Output of a DFT surrogate for real and hypothetical materials

[ML-r2SCAN] Sc2Hf2O7 [C2/m], (110)-oriented surface, from the bulk band edges: ionization energy = 7.47 eV
[ML-r2SCAN] CoGeTe [Pbca], (100)-oriented surface, from the bulk band edges: ionization energy = 5.04 eV
[ML-HSE06] CoAs2O6 [Pbcn], (010)-oriented surface, from the bulk band edges: ionization energy = 8.95 eV
[ML-r2SCAN] Sr6ScGa(AlO3)6 [R-3], (11-20)-oriented surface, from the bulk band edges: ionization energy = 4.27 eV
[ML-r2SCAN+rVV10] BaAg2SiTe4 [I222], (001) surface, from the bulk band edges: ionization energy = 4.32 eV
[ML-r2SCAN] CuMg(TeO4)2 [P21/c], (10-2)-oriented surface, from the bulk band edges: ionization energy = 7.55 eV
[ML-r2SCAN] SrLaMnSnO6 [F-43m], (100)-oriented surface, from the bulk band edges: ionization energy = 3.44 eV
[ML-r2SCAN+U] Ti3Fe3As4P2O24 [Fmm2], (110)-oriented surface, from the bulk band edges: ionization energy = 6.86 eV
[ML-r2SCAN] Hf3BeO8 [P-1], (10-2) surface, from the bulk band edges: ionization energy = 6.71 eV
[ML-HSE06] Ca2CoWO6 [Fdd2], (010)-oriented surface, from the bulk band edges: ionization energy = 6.62 eV
[ML-r2SCAN] yttrium oxybromide [P4/nmm], (001)-oriented surface, from the bulk band edges: ionization energy = 7.50 eV
[ML-HSE06] NiV2O6 [P-1], (110) surface, from the bulk band edges: ionization energy = 9.12 eV
[ML-HSE06] ScTa3O9 [Pnma], (001)-oriented surface, from the bulk band edges: ionization energy = 8.00 eV
[ML-HSE06] Ta2InF12 [P-1], (001)-oriented surface, from the bulk band edges: ionization energy = 7.99 eV
[ML-r2SCAN+rVV10] LiAgSiS3 [P21/c], (100)-oriented surface, from the bulk band edges: ionization energy = 5.90 eV
[ML-r2SCAN+U+rVV10] SrMnCl4 [I41/a], (101)-oriented surface, from the bulk band edges: ionization energy = 7.61 eV